Predictions of a model fitted to DFT for known or invented materials.

formula & space group & system & functional & remark & result \\
\hline
As2FSe2 & C2/m & (201) surface, from the bulk band edges & ML-hybrid DFT (HSE06) & - & electron affinity 4.2 eV \\
Ta$_2$CrO$_6$ & Ibam & temperature: 300 K & ML-r2SCAN+U & - & phonon thermal conductivity for a grain size of 100 nm 4.2 W m-1 K-1 \\
TaCrB & Pnma & - & ML-DFT (r2SCAN) & probably metallic, and in good metals electrons carry most of the heat & κ$_{min}$ 1.7 W m-1 K-1 \\
VSe$_4$ & P4/mcc & - & ML-DFT (r2SCAN) & - & C33 129 GPa \\
RbKAgAs & P2$_1$/m & - & ML-r2SCAN+rVV10 shifted to the HSE06 gap & - & optical constant n at 589 nm 3.2 \\
Zn2HgGe3Sb3P3 & P21/c & (001) surface, from the bulk band edges & ML-hybrid DFT (HSE06) & - & electron affinity 4.1 eV \\
BaGeB2Se6 & P1 & - & ML-DFT (r2SCAN) & - & slope of E$_g$ versus pressure -37 meV/GPa \\
TeSe$_5$ & C2 & point defect Cl$_\text{Se}$, in the growth regime where the defect forms most readily & ML-r2SCAN+rVV10 with HSE06 band edges & further charges may be stable & formation energy at the VBM for charge state 0 1.3 eV \\
SrGdPd$_2$P$_2$ & P$\bar{3}$m1 & - & ML-DFT (r2SCAN) & - & root-mean-square Fermi velocity 7.4 ×10⁵ m/s \\
YbOs2Ru10 & Cmcm & - & ML-DFT (r2SCAN) & - & CIELAB lightness 87 \\
La$_3$CdIn$_2$Te$_6$ & Imm2 & - & ML-r2SCAN+rVV10 & - & bulk modulus (K) 40 GPa \\
N$_2$Nb$_2$Au & I4/mmm & - & ML-DFT (r2SCAN) & - & ε$_2$ at 3 eV excluding the intraband (Drude) term 12 \\